Calculated results with some random noise added

Within approximate DFT-HSE06, H in an interstitial position neighboring a Hf-site vacancy in ferroelectric orthorhombic hafnium oxide (remark: the host may rearrange around v_Hf–H_i(+2); a lower state of v_Hf–H_i(+2) may be missing; v_Hf(0) can rearrange into a lower defect; the host may rearrange around v_Hf(0); v_Hf can rearrange into a lower defect) is found to have an E_bind (positive if bound) for (V_Hf–H_i)^2+ from V_Hf^0 + H_i^+ + h⁺ of 1.56 eV. Within approximate DFT-HSE06, a C-on-O substitution neighboring a C-on-O substitution in ordered Hf0.5Zr0.5O2 (#7) (compositionally ordered alloy) (remark: the host may rearrange around C_O–C_O(+8); C_O–C_O(+8) may not be converged; the host may rearrange around C_O(+4); a level of C_O–C_O may be missing) is found to have an E_bind (positive if bound) for (C_O–C_O)^8+ from C_O^4+ + C_O^4+ of -1.02 eV.